Estimated by a model fitted to DFT

formula	theory	remark	work of separation [J/m²]
cubic DyH2(111) deposited on hexagonal GaS(0001)	surrogate r2SCAN+rVV10	this method failed a lab check: work of separation	0.86
trigonal Sc2C(0001) deposited on tetragonal Sr2Nb5O9(001)	surrogate r2SCAN+rVV10	-	2.37
cubic Cu3TaS4(110) deposited on orthorhombic Bi2SiO5(110)	surrogate r2SCAN+rVV10	-	1
cubic Ge(111) deposited on tetragonal SrWO4(112)	surrogate r2SCAN+rVV10	-	0.79
tetragonal Ti5Si4(101) deposited on trigonal CaIr2P2(10-10)	surrogate r2SCAN+rVV10	this method failed a lab check: work of separation	2.62
TiSi2(001) (Fddd) deposited on tetragonal Sn(110)	surrogate r2SCAN+rVV10	-	1.75
Pm-3m PrMg(111) on P21/m HfSe3(001)	surrogate r2SCAN+rVV10	this method failed a lab check: work of separation	2.33
L12 NbRh3(100) deposited on cubic TiIr3(111)	surrogate r2SCAN+rVV10	-	5.48
ZrN(110) (rock salt structure) with a Cd(0001) overlayer	surrogate r2SCAN+rVV10	this method has passed no lab check, and failed one on pairs that react	2.01
cubic PdCu3(111) deposited on cubic PbTe(111)	surrogate r2SCAN+rVV10	this method failed a lab check: work of separation	1.3
fcc Cu(111) deposited on rhombohedral NaInSe2(10-14)	surrogate r2SCAN+rVV10	this method failed a lab check: work of separation	1.11
tetragonal Ba3SiO5(001) deposited on tetragonal ZrO2(001)	surrogate r2SCAN+rVV10	-	1.31
hexagonal Nb2AlC(0001) deposited on orthorhombic KNbO3(010)	surrogate r2SCAN+rVV10	this method failed a lab check: work of separation	2.18
tetragonal NbPd3(101) deposited on orthorhombic ScSi(111)	surrogate r2SCAN+rVV10	-	3.21
rhombohedral RbLuSe2(10-14) deposited on cubic ZrO2(111)	surrogate r2SCAN+rVV10	-	0.71
C2/m TaTe2(20-1) on Pnma Ca2Si(001)	surrogate r2SCAN+rVV10	this method failed a lab check: work of separation	1.02
monoclinic HgCdO2(100) deposited on trigonal Sm2O2S(0001)	surrogate r2SCAN+rVV10	-	0.99
orthorhombic BeSiN2(010) deposited on orthorhombic TcP3(100)	surrogate r2SCAN+rVV10	-	2.04
Si3N4(10−10) (β-silicon nitride structure) with a Ce(111) overlayer	surrogate r2SCAN+rVV10	this method failed its lab check	2.5
orthorhombic Pt3Ge2(001) deposited on orthorhombic YSi(010)	surrogate r2SCAN+rVV10	-	2.43
P63/mmc Ti2GaC(0001) on C2/m Ga4GeO8(20-1)	surrogate r2SCAN+rVV10	this method failed a lab check: work of separation	3.03
cubic LaZn(100) deposited on cementite-type Cr3C(011)	surrogate r2SCAN+rVV10	-	3.42
P-3m1 Ta2C(01-11) on Cmcm ScSi(001)	surrogate r2SCAN+rVV10	-	2.55
ReB2(10−10) (rhenium diboride structure) with a Co(0001) overlayer	surrogate r2SCAN+rVV10	this method has passed no lab check, and failed one on pairs that react	4.6
trigonal SrZn2P2(0001) deposited on cubic CaS(100)	surrogate r2SCAN+rVV10	-	0.63
hexagonal MnBi(10-10) deposited on tetragonal CuInSe2(110)	surrogate r2SCAN+rVV10	this method failed a lab check: work of separation	1.08
Fm-3m LaMg3(100) on P63mc Ru7B3(0001)	surrogate r2SCAN+rVV10	-	3.69
B2 ErMg(100) deposited on hexagonal La(0001)	surrogate r2SCAN+rVV10	-	1.94
TiSi2(010) (Cmcm) deposited on orthorhombic Zr2Se(010)	surrogate r2SCAN+rVV10	-	3.18
Re(0001) on Bi2O3(−101) (bismite structure)	surrogate r2SCAN+rVV10	this method failed a lab check: a work of adhesion's change between two substrates	1.59
monoclinic Gd3BiO3(001) deposited on 4H-CdBr2(0001) [4H polytype]	surrogate r2SCAN+rVV10	-	0.48
orthorhombic Ru5Si3(010) deposited on cubic NaCl(100)	surrogate r2SCAN+rVV10	this method failed a lab check: work of separation	0.63